{"formula": "LuPO₄(100) (I4₁/amd)/Cu₂GeS₃(010) (Cc) heterojunction", "xc": "ML-r2SCAN+rVV10 with HSE06 band edges", "valence band offset ΔE_v (positive if lower in the substrate) [eV]": -3.88}
{"formula": "NaBiO₃(0001) (R3̄)/La₂O₃(110) (Ia3̄) heterojunction", "xc": "ML-r2SCAN+rVV10 with HSE06 band edges", "valence band offset ΔE_v (positive if lower in the substrate) [eV]": -1.74}
{"formula": "BaHfN₂(001) (P4/nmm)/InP(110) (F4̄3m) heterojunction", "xc": "ML-r2SCAN+rVV10 with HSE06 band edges", "valence band offset ΔE_v (positive if lower in the substrate) [eV]": 0.93}
{"formula": "Ag₂O₃(010) (Fdd2)/AgAlS₂(103) (I4̄2d) heterojunction", "xc": "ML-r2SCAN+rVV10 with HSE06 band edges", "valence band offset ΔE_v (positive if lower in the substrate) [eV]": -0.67}
{"formula": "P42/nmc HfO2(001) on I-42m Cu2CdSnTe4(001)", "xc": "ML-r2SCAN+rVV10 with HSE06 band edges", "valence band offset ΔE_v (positive if lower in the substrate) [eV]": -4.27}
{"formula": "Cmcm CaSO4(100) on P21/m Zn3Mo2O9(001)", "xc": "ML-r2SCAN+rVV10 with HSE06 band edges", "valence band offset ΔE_v (positive if lower in the substrate) [eV]": -1.05}
{"formula": "Si₃N₄(101̄0) (P31c)/ZrSe₃(001) (P2₁/m) heterojunction", "xc": "ML-r2SCAN+rVV10 with HSE06 band edges", "valence band offset ΔE_v (positive if lower in the substrate) [eV]": -0.43}
{"formula": "NaBr(100) (Fm3̄m)/NaLuS₂(101̄4) (R3̄m) heterojunction, coincidence cell 2", "xc": "ML-r2SCAN+rVV10 with HSE06 band edges", "valence band offset ΔE_v (positive if lower in the substrate) [eV]": -1.47}
{"formula": "Bi₂O₃(010) (P2₁/c)/Zn₂SiO₄(213̄1) (R3̄) heterojunction, coincidence cell 2", "xc": "ML-r2SCAN+rVV10 with HSE06 band edges", "valence band offset ΔE_v (positive if lower in the substrate) [eV]": 1.45}
{"formula": "Tl₂PtCl₆(111) (Fm3̄m)/Ca₂GeO₄(101) (Pnma) heterojunction", "xc": "ML-r2SCAN+rVV10 with HSE06 band edges", "valence band offset ΔE_v (positive if lower in the substrate) [eV]": -0.71}
{"formula": "InGaN₂(110) (Pmc2₁) [wurtzite (10-10)]/SiSe₂(010) (Ibam) heterojunction", "xc": "ML-r2SCAN+rVV10 with HSE06 band edges", "valence band offset ΔE_v (positive if lower in the substrate) [eV]": 1.06}
{"formula": "ZnAl₂O₄(100) (Fd3̄m)/NbRuSb(100) (F4̄3m) heterojunction", "xc": "ML-r2SCAN+rVV10 with HSE06 band edges", "valence band offset ΔE_v (positive if lower in the substrate) [eV]": -3.51}
{"formula": "Sc₂O₃(110) (Ia3̄)/FeSe₂(010) (Pnnm) heterojunction", "xc": "ML-r2SCAN+rVV10 with HSE06 band edges", "valence band offset ΔE_v (positive if lower in the substrate) [eV]": -2.29}
{"formula": "Fm-3m SrTe(100) on I41/a SrAu2O4(110), fit 2", "xc": "ML-r2SCAN+rVV10 with HSE06 band edges", "valence band offset ΔE_v (positive if lower in the substrate) [eV]": 1.49}
{"formula": "Bi₄Si₃O₁₂(110) (I4̄3d)/Zn₂SnO₄(100) (Imma) [spinel (110)] heterojunction, coincidence cell 2", "xc": "ML-r2SCAN+rVV10 with HSE06 band edges", "valence band offset ΔE_v (positive if lower in the substrate) [eV]": -0.15}
{"formula": "ZnPdF₆(011̄2) (R3̄)/HfGeO₄(112) (I4₁/a) heterojunction", "xc": "ML-r2SCAN+rVV10 with HSE06 band edges", "valence band offset ΔE_v (positive if lower in the substrate) [eV]": -1.42}
{"formula": "P63/mmc CaIn2P2(0001) on I41/amd ZrSiO4(100)", "xc": "ML-r2SCAN+rVV10 with HSE06 band edges", "valence band offset ΔE_v (positive if lower in the substrate) [eV]": 4.63}
{"formula": "Fm-3m Rb2S(110) on P21/m V2O5(001)", "xc": "ML-r2SCAN+rVV10 with HSE06 band edges", "valence band offset ΔE_v (positive if lower in the substrate) [eV]": 1.92}
{"formula": "CaTe(100) (Fm3̄m)/BN(0001) (P6₃/mmc) heterojunction", "xc": "ML-r2SCAN+rVV10 with HSE06 band edges", "valence band offset ΔE_v (positive if lower in the substrate) [eV]": 2.29}
{"formula": "TeO₂(110) (P4₁2₁2)/InSe(0001) (P6̄m2) heterojunction", "xc": "ML-r2SCAN+rVV10 with HSE06 band edges", "valence band offset ΔE_v (positive if lower in the substrate) [eV]": -0.56}
{"formula": "BeO(0001)A (P6₃mc)/MgO(100) (Fm3̄m) heterojunction", "xc": "ML-r2SCAN+rVV10 with HSE06 band edges", "valence band offset ΔE_v (positive if lower in the substrate) [eV]": -1.00}
{"formula": "RbF(100) (Fm3̄m)/Sr₃Sn₂O₇(100) (Cmcm) heterojunction", "xc": "ML-r2SCAN+rVV10 with HSE06 band edges", "valence band offset ΔE_v (positive if lower in the substrate) [eV]": -3.10}
{"formula": "HfZrO₄(001) (P1̄) [baddeleyite (001)]/Bi₂S₃(100) (Pnma) heterojunction", "xc": "ML-r2SCAN+rVV10 with HSE06 band edges", "valence band offset ΔE_v (positive if lower in the substrate) [eV]": -1.77}
{"formula": "AlInP₂(112) (P4̄m2) [zincblende (110)]/ScAlN₂(010) (Pmc2₁) [wurtzite (10-10)] heterojunction", "xc": "ML-r2SCAN+rVV10 with HSE06 band edges", "valence band offset ΔE_v (positive if lower in the substrate) [eV]": 1.35}
{"formula": "SrCuAs(112̄0) (P6₃/mmc)/Ba₂TiSi₂O₈(100) (P4bm) heterojunction", "xc": "ML-r2SCAN+rVV10 with HSE06 band edges", "valence band offset ΔE_v (positive if lower in the substrate) [eV]": 4.88}
{"formula": "NaH(100) (Fm3̄m)/BP(111)B (F4̄3m) heterojunction, coincidence cell 2", "xc": "ML-r2SCAN+rVV10 with HSE06 band edges", "valence band offset ΔE_v (positive if lower in the substrate) [eV]": -1.05}
{"formula": "SrWO₄(001) (I4₁/a)/InP(100) (F4̄3m) heterojunction", "xc": "ML-r2SCAN+rVV10 with HSE06 band edges", "valence band offset ΔE_v (positive if lower in the substrate) [eV]": -3.87}
{"formula": "I-4 ZnGa2Te4(100) on Pmc21 AlGaN2(100) [wurtzite (11-20)]", "xc": "ML-r2SCAN+rVV10 with HSE06 band edges", "valence band offset ΔE_v (positive if lower in the substrate) [eV]": 0.79}
{"formula": "Li₃NbO₄(100) (I4̄3m)/SrS(100) (Fm3̄m) heterojunction", "xc": "ML-r2SCAN+rVV10 with HSE06 band edges", "valence band offset ΔE_v (positive if lower in the substrate) [eV]": -2.15}
{"formula": "GaP(111)B (F4̄3m)/RbLuO₂(0001) (R3̄m) heterojunction", "xc": "ML-r2SCAN+rVV10 with HSE06 band edges", "valence band offset ΔE_v (positive if lower in the substrate) [eV]": 0.97}
{"formula": "TiO₂(110) (P4₂/mnm)/BiNbO₄(010) (Pnna) heterojunction", "xc": "ML-r2SCAN+rVV10 with HSE06 band edges", "valence band offset ΔE_v (positive if lower in the substrate) [eV]": -1.30}
{"formula": "CaSe(100) (Fm3̄m)/CrSBr(001) (Pmmn) heterojunction", "xc": "ML-r2SCAN+rVV10 with HSE06 band edges", "valence band offset ΔE_v (positive if lower in the substrate) [eV]": 1.48}